Machine-learning estimates, not calculations

surrogate r²SCAN+rVV10 predicts that the TmNiSb(110) (F-43m)/AgAlTe$_2$(101) (I-42d) interface has an interfacial work of separation of 1.25 J m-2.
surrogate r²SCAN+rVV10 predicts that the HfSi$_2$(021) (Cmcm)/BaAg$_2$(011) (Imma) interface has an interfacial work of separation of 1.5 J m-2.
surrogate r²SCAN+rVV10 predicts that the Mg(0001) (P6$_3$/mmc)/Mg$_2$Si(111) (Fm-3m) interface (remark: this method failed a lab check: work of separation) has an interfacial work of separation of 0.82 J m-2.
surrogate r²SCAN+rVV10 predicts that the Mo(111) (Im-3m)/MoSi$_2$(110) (I4/mmm) interface has an interfacial work of separation of 4.36 J m-2.
surrogate r²SCAN+rVV10 predicts that the Hf$_3$Si$_2$(110) (P4/mbm)/ZrTe(10-11) (P-6m2) interface has an interfacial work of separation of 3.24 J m-2.
surrogate r²SCAN+rVV10 predicts that P-6m2 MoP(0001) on Pm-3m ScRh3(111) has an interfacial work of separation of 4.78 J m-2.
surrogate r²SCAN+rVV10 gives the W(100) (Pm-3n)/LiCl(100) (Fm-3m) interface (remark: this method failed a lab check: work of separation) an interfacial work of separation of 0.92 J m-2.
surrogate r²SCAN+rVV10 gives the Mo$_2$N(101) (I4$_1$/amd)/CrO$_2$(110) (P4$_2$/mnm) interface an interfacial work of separation of 3.55 J m-2.
surrogate r²SCAN+rVV10 gives the W$_2$B(211) (I4/mcm)/Mo$_2$N(100) (I4$_1$/amd) interface an interfacial work of separation of 4.33 J m-2.
surrogate r²SCAN+rVV10 gives the TmIn$_3$(111) (Pm-3m)/La$_2$O$_2$S(0001) (P-3m1) interface (remark: this method failed a lab check: work of separation) an interfacial work of separation of 0.9 J m-2.
surrogate r²SCAN+rVV10 gives the BeSiN$_2$(010) (Pna2$_1$)/TiS$_3$(10-1) (P2$_1$/m) interface an interfacial work of separation of 0.39 J m-2.
surrogate r²SCAN+rVV10 predicts that Pt3Sn(111) on SiC(11−20) (4H structure) (remark: this method failed its lab check) has an interfacial work of separation of 3.32 J m-2.
surrogate r²SCAN+rVV10 predicts that the Li(110) (Im-3m)/LaN(100) (Fm-3m) interface (remark: this method failed a lab check: work of separation) has an interfacial work of separation of 0.88 J m-2.
surrogate r²SCAN+rVV10 predicts that the TmAu(110) (Pm-3m)/Ag$_3$Sn(100) (Pmmn) interface has an interfacial work of separation of 2.1 J m-2.
surrogate r²SCAN+rVV10 predicts that Im-3m Li(100) on Pmmn CuTe(001) has an interfacial work of separation of 1.75 J m-2.
surrogate r²SCAN+rVV10 predicts that La(001) on a Ni$_2$Si(210) (Co2Si type) substrate (remark: this method has passed no lab check, and failed one on pairs that react) has an interfacial work of separation of 2.9 J m-2.
surrogate r²SCAN+rVV10 gives the Co(10-11) (P6$_3$/mmc)/SiSe$_2$(110) (Ibam) interface (remark: this method failed a lab check: work of separation) an interfacial work of separation of 0.82 J m-2.
surrogate r²SCAN+rVV10 predicts that the Ni$_3$B(010) (Pnma)/NbN(100) (Fm-3m) interface has an interfacial work of separation of 3.42 J m-2.
surrogate r²SCAN+rVV10 predicts that the CrSi$_2$(10-10) (P6$_2$22)/CdTe(100) (F-43m) interface has an interfacial work of separation of 1.39 J m-2.
surrogate r²SCAN+rVV10 predicts that the Ti$_3$InN(100) (Pm-3m)/CrB(111) (Cmcm) interface has an interfacial work of separation of 4.01 J m-2.
surrogate r²SCAN+rVV10 gives R-3c RhF3(01-12) on Pmc21 AlInN2(010) [wurtzite (10-10)] an interfacial work of separation of 1.73 J m-2.
surrogate r²SCAN+rVV10 gives Pm-3n V3Sb(110) on Fm-3m Co2MnSn(110) an interfacial work of separation of 4.59 J m-2.
surrogate r²SCAN+rVV10 predicts that a Pd(111)/RbLaS2(0001) junction (remark: this method failed a lab check: work of separation) has an interfacial work of separation of 0.35 J m-2.
surrogate r²SCAN+rVV10 gives Ce(001) on ZrSiO4(101) (zircon structure) (remark: this method failed a lab check: a work of adhesion's change between two substrates) an interfacial work of separation of 1.88 J m-2.
surrogate r²SCAN+rVV10 gives the TiS$_3$(001) (P2$_1$/m)/CaWO$_4$(112) (I4$_1$/a) interface an interfacial work of separation of 0.27 J m-2.
surrogate r²SCAN+rVV10 gives P6/mmm TiB2(10-11) on P6/mmm LaCu2(10-10) an interfacial work of separation of 3.11 J m-2.
surrogate r²SCAN+rVV10 predicts that the NbRu(111) (P4/mmm)/CuAu$_3$(110) (Pm-3m) interface has an interfacial work of separation of 3.94 J m-2.
surrogate r²SCAN+rVV10 gives the V$_2$AlC(0001) (P6$_3$/mmc)/Ti$_3$AlN(110) (Pm-3m) interface an interfacial work of separation of 4.31 J m-2.
surrogate r²SCAN+rVV10 gives the IrGe(011) (Pnma)/Te$_2$SO$_7$(010) (Pmn2$_1$) interface (remark: this method failed a lab check: work of separation) an interfacial work of separation of 0.32 J m-2.
surrogate r²SCAN+rVV10 predicts that Rh(001) on MoC(10−10) (tungsten carbide structure) (remark: this method has passed no lab check, and failed one on pairs that react) has an interfacial work of separation of 5.35 J m-2.
surrogate r²SCAN+rVV10 predicts that P63/mmc Pt2Si3(0001) on Fm-3m Ir(100) has an interfacial work of separation of 4.65 J m-2.
surrogate r²SCAN+rVV10 predicts that the Sn(110) (I4$_1$/amd)/Pm(0001) (P6$_3$/mmc) interface has an interfacial work of separation of 2.4 J m-2.